compound	space group	system	theory	remark	result
Li2MgAl	F-43m	-	ML-r2SCAN	-	phonon-limited resistivity at 300 K 7.8 μΩ cm
Rb5Na3Ge2As3S14	Aem2, #39	-	ML-r2SCAN+rVV10, without spin-orbit coupling, averaged at 300 K, over all directions	-	mean hole mass 5.6 mₑ
TePtZnIn2	P4/nmm, #129	-	ML-r2SCAN	-	plasma frequency 4.51 eV
Ru3Rh/a-ZrO2 interface	-	-	ML-r2SCAN	a learned potential made the glass; this method failed a lab check	effective work function 4.55 eV
Cu2GeSe3(010) (Cc) covered by PrN(100) (Fm-3m)	-	-	ML-r2SCAN+rVV10 with HSE06 band edges	4f levels left out	valence offset (film less substrate) -0.26 eV
CaIn2SiAs4	I-42m	(001) surface, from the bulk band edges	ML-HSE06	-	ionization energy 4.98 eV
amorphous Si26.5Al4.6B2.5Li1.8O64.6	-	-	ML-r2SCAN+rVV10	a learned potential made the glass	formation energy -2.94 eV/atom
Ca2MgNi2Ge3	Pmmm	-	ML-PBEsol	-	bulk modulus 74 GPa